A fitted model's guesses for real and hypothetical materials (not calculations):

We ran ML-DFT-r2SCAN on the (010) surface of Li2MgBr4 (Cmmm) and found that its ionization potential is 7.37 eV.
When the YB6(111) (calcium hexaboride type)–Ti(0001) interface is calculated with ML-r²SCAN+rVV10 (remark: this method failed a lab check), the work of separation is 3.91 J/m².
When the (10-11) surface of Mo4GaSnC2 (P-6m2) is calculated with ML-DFT-r2SCAN, the surface energy is 1.66 J/m2.
We ran ML-DFT-r2SCAN on Cd and Sn on each other's sites in Cd3SnN (Pm-3m) (charge: 0) and found that its energy to exchange two nearby atoms is 0.39 eV.
We ran ML-r²SCAN+rVV10 on a-(SnO2)0.526(ZnO)0.331(Ga2O3)0.114(In2O3)0.029 (remark: a learned potential made the glass) and found that its formation energy is -1.76 eV/atom.
When a LaSeF(10-10)/Li3Sb(110) junction is calculated with ML-r²SCAN+rVV10 with HSE06 band edges, the valence offset (film less substrate) is -2.06 eV.
We ran ML-r²SCAN+rVV10 with HSE06 band edges on Rh(111)/ML Bi2Se3 (remark: this method failed a lab check) and found that its electron barrier is -0.66 eV.
When scandium in platinum at 800 K is calculated with ML-DFT-r2SCAN, the free energy of segregation to grain boundaries is -0.12 eV.
We ran ML-HSE06 + SOC on a Ga0.3125In0.6875As/In0.5Al0.5As0.25P0.75 heterostructure, pseudomorphic on In0.8125Al0.1875As(001) (remark: this method failed a lab check) and found that its electron barrier from the first layer into the second is 0.85 eV.
We ran ML-r²SCAN+rVV10 on Fe4NiAl5 (Pmmm, orthorhombic) and found that its shear modulus is 84 GPa.
We ran ML-DFT-r2SCAN on La2Pt3AuSn4 (P-4m2, tetragonal) and found that its formation energy is -0.91 eV/atom.
When KSbO(OH)4 (P-1) is calculated with ML-r²SCAN, averaged at 300 K, over all directions, the mean hole mass is 15.0 mₑ.